Output of a DFT surrogate for known or invented materials.

Ac$_2$ZnSe$_6$O$_{12}$ (P2$_1$), T = 300 K by ML-r2SCAN => median group speed of heat-conducting phonon modes 1.8 km s⁻¹